Within ML-HSE, monoclinic C13H9AgN4O3 (Cc) is found to have an estimated band gap of 3.13 eV.
Within ML-r2SCAN+rVV10 with HSE06 band edges, a 1T-TaSe2 contact to single-layer PbI2 (remark: this method failed a lab check) is found to have an electron barrier of 0.73 eV.
monoclinic MgMo(TeO3)2 (C2/c) was studied in ML-r²SCAN, where its mean electron effective mass equals 2.9 electron masses.
Sn on Sb's site in Sb2Te3 (R-3m) was studied in ML-r2SCAN+rVV10 with HSE06 band edges (remark: further charges may be stable), where its transition level above valence band (0/-1) equals 0.00 eV.
Within ML-r²SCAN, GaMo on a-HfO2 (remark: a learned potential made the glass; this method failed a lab check) is found to have an effective work function of 3.95 eV.
Within ML-r2SCAN+rVV10 with HSE06 band edges, P21/c Mg3P2O8(011) on Immm CsS(101) is found to have a valence offset (film less substrate) of -4.02 eV.
Pnma CaTiO3 (100) deposited on Pm-3m NbIr3 (100) was studied in ML-r2SCAN+rVV10 (remark: this method failed a lab check), where its work of separation equals 2.76 J/m².
cubic Ni2IrAs (Fm-3m) was studied in ML-r²SCAN (remark: without LO-TO splitting), where its highest zone-center phonon frequency equals 238 cm⁻¹.
Within ML-HSE, a W atom occupying a B lattice site in monoclinic Tm4O4(BO3)Cl (P21/c) (remark: further charges may be stable; 4f levels left out) is found to have a transition level above valence band (0/-1) of 4.91 eV.
Within ML-r2SCAN with hybrid band edges, an a-Hf0.8Si0.2O2/GaN stack (remark: a learned potential made the glass; this method failed a lab check) is found to have an electron barrier of 2.31 eV.
Within ML-r²SCAN, the (010) surface of LiInGe2N4 (Pmn21) is found to have an ionization potential of 5.35 eV.
orthorhombic Nb6VZn (Immm) was studied in ML-r²SCAN, where its formation energy equals 0.02 eV per atom.
Within ML-r²SCAN, Au in Cu at 500 K is found to have a free energy of segregation to grain boundaries of -0.33 eV.
the CrAgP2S6 homobilayer was studied in ML-r2SCAN+rVV10 (remark: this method failed a lab check), where its work of separation equals 0.252 J/m².
Within ML-r2SCAN+rVV10, monoclinic C7H8FNO2S (P21/c) is found to have a bulk modulus of 12.8 GPa.
Within ML-r²SCAN, amorphous Te0.57Zr0.21Al0.13Si0.09O1.94 (remark: a learned potential made the glass) is found to have a static dielectric constant of 15.5.